Approximate values: calculated results with some random noise added.

The approximate HSE data give the highest transition-state energy among solute hops for Sc migration by the vacancy mechanism in CdTe (F-43m, zinc-blende, on Cd's site, paired with a vacancy of Cd, charge -1) as about 0.36 eV.
Going by approximate HSE, the Eb (positive means attraction) for neutral defects for beryllium substituting for gallium adjacent to oxygen substituting for arsenic in ZB gallium arsenide should be about 1.51 eV.
At the approximate HSE level, the valence band offset ΔEv (positive if lower in Si) for the interface of Si0.5Ge0.5 on Si(001) (remark: the alloy is an ordered stand-in) is about 0.2 eV.
When carbon substituting for oxygen adjacent to an oxygen-site vacancy in HfZrO4 (HZO) (Pc, an ordered alloy) (remark: the host may rearrange around C_O–v_O(+6); C_O–v_O(+6) may not be converged) is treated with approximate HSE, the metastable charge-state transition level (6+/5+) under the CBM is 2.68 eV.
